Properties predicted by machine learning for real and hypothetical materials:

## Ru3Co7 [C2/m]
ML-r2SCAN meta-GGA results
cohesive energy: 5.04 eV/atom

## monoclinic KLi3Al4Se6 [#12]
ML-HSE06 hybrid DFT results
estimated band gap with spin-orbit coupling: 2.66 eV

## tetragonal CaH12Pb2N3F9 [#107]
ML-r2SCAN shifted to the HSE06 gap results
refractive index at 589 nm: 1.59

## tetragonal Hf4Ta5 [#127]
ML-r2SCAN meta-GGA results
interband ε2 (0.75 eV): 61